Estimates, from a fitted model

For each compound: ML-estimated band-gap energy [eV]; ML-estimated Debye temperature [kelvin]; ML-estimated thermal conductivity k [W/(m K)]
Na2LiSb 1.28 282 2.3
Eu(YS2)2 1.89 296 1.6
ZnPTe3 1.35 171 1.2
Gd1.4Dy0.6TiZnO6 3.67 446 1.8
Rb1.54Cu0.42Ge7.58O16 3.53 400 2.9
MgBa0.02Zn0.98Te2 2.67 204 3.3
Sm0.47Zr1.53N0.66O2.28 2.83 499 6.8
N0.1As0.9 0.89 250 3.3
CsTaMoO6 (#227) 3.20 316 1.7
Na0.23K0.77MgF3 10.79 524 3.5
KAg5(PS4)2 2.56 204 0.30
Cu0.7Mn0.3HOF 2.84 390 2.4
FeSbYO4Cl (#123) 1.95 343 2.7
Cd0.85Zn0.15Yb2Se4 1.83 189 1.7
SnH5BrI2CN2 1.81 148 1.1
INd3O0.8S7.2Si2 2.94 262 0.8